Compound, Space group, Theory, E-modulus [GPa]
Ir3MgRh10, "P1, no. 1", ML-r2SCAN, 362
Au3BaGa4, "P4/mnc, no. 128", ML-r2SCAN, 62
C2Ir2Ni, Immm, ML-PBEsol, 326
Y6MgSb2Te3, C2/m, ML-r2SCAN+rVV10, 86
Ni3Al2O6, C2/m, ML-r2SCAN+U, 296
AgGe2Sr, "Cmcm, no. 63", ML-r2SCAN, 73
B2N2Zr3, "R-3m, no. 166", ML-r2SCAN, 447
C3Ge4Ni2Ti2Zr4, "C2/c, no. 15", ML-r2SCAN, 238
AgS8Ta4, "P63/mmc, no. 194", ML-r2SCAN, 76
Ba4Cu3O12Re, "I4/mmm, no. 139", ML-r2SCAN+U, 140
Ba2Rh3Sn, "C2/m, no. 12", ML-r2SCAN, 69
As4CaReScY, "R32, no. 155", ML-r2SCAN, 115